Estimated by a model fitted to DFT

4H-silicon carbide [P6$_3$mc, hexagonal], interstitial chromium diffusion, q=+2 | estimated r2SCAN meta-GGA | migration barrier 3.17 eV